# Values estimated by a neural network (not simulated directly)

crystal	space group	system	method	remark	result
LaScO₃–NaNbO₃ heterointerface, pseudomorphic on YInO₃(001)	-	-	an ML model of a dielectric-dependent hybrid + SOC	this method failed a lab check	electron barrier from the first layer into the second -2.9 eV
Bi2ZnS4	Fd-3m	(311) surface	ML-r2SCAN	-	surface energy 0.3 J/m2
Tl₂Cr₂O₇	P1̄	temperature: 300	ML-r2SCAN	-	mean lattice thermal conductivity with one isotope of each element at 300 K by the Boltzmann equation in r2SCAN 0.5 W/(m K)
YScSbSe	R3m	-	ML-r2SCAN	-	formation energy -1.6 eV/atom
film of V₃Pt on a-ZrO₂	-	-	ML-r2SCAN	a learned potential made the glass; this method failed a lab check	effective work function 4.1 eV
film of BaAu₂P₄(001) on Ba₃Nb₂O₈(011̄5)	-	-	ML-r2SCAN+rVV10	this method failed a lab check	work of separation 0.9 J/m²
Si₀.₅₉Sc₀.₂₉Ta₀.₁₂O₁.₀₅₉N₀.₅₇ glass	-	-	an ML model of a learned potential	-	density 3.8 g/cm³
SmMoO₄F	P2₁/c	-	ML-r2SCAN	-	bulk modulus 83 GPa
CsSmSiS₄	P2₁2₁2₁	-	ML-r2SCAN+rVV10	-	hole mass 2.0 m_e
Mg₃ZnS₄	P4̄3m	lithium incorporated on the zinc sublattice	ML-r2SCAN with HSE06 band edges	further charges may be stable	transition level above valence band (0/-1) 1.1 eV
single-layer α-In₂Se₃ (octahedral In down)/Ru(112̄0)	-	-	ML-r2SCAN+rVV10 with HSE06 band edges	this method failed a lab check	electron barrier 0.0 eV
Cs3RbAg2As2	P3m1	-	ML-r2SCAN+rVV10	-	electron effective mass 0.4 m_e